Estimated by a model fitted to DFT

According to surrogate DFT-HSE06, a substitutional Ta impurity at the Al site neighboring a substitutional Sb impurity at the Al site in rhombohedral AlLaO$_3$ has a pairing energy (Sb$_{Al}^{0}$ + Ta$_{Al}^{2+}$ ⇌ (Sb$_{Al}$-Ta$_{Al}$)$^{2+}$, energy cost of separating the pair) of 0.28 eV.
At the ML-estimated DFT-HSE06 level, a substitutional Mn impurity at the Al site neighboring a substitutional C impurity at the N site in wurtzite AlN shows a pairing energy (C$_{N}^{3+}$ + Mn$_{Al}^{2+}$ ⇌ (C$_{N}$-Mn$_{Al}$)$^{5+}$, energy cost of separating the pair) of 0.26 eV.
At the ML-DFT-HSE06 level, Sr on B's site next to Ti on B's site in h-BN (space group P63/mmc) shows a pairing energy (Sr$_{B}^{-}$ + Ti$_{B}^{-}$ ⇌ (Sr$_{B}$-Ti$_{B}$)$^{2-}$, energy cost of separating the pair) of 0.4 eV.
At the surrogate DFT-HSE06 level, substitutional K neighboring substitutional Bi in cubic diamond (C) shows a pairing energy (E$_F$ at the CBM, energy cost of separating the pair) of 2.09 eV.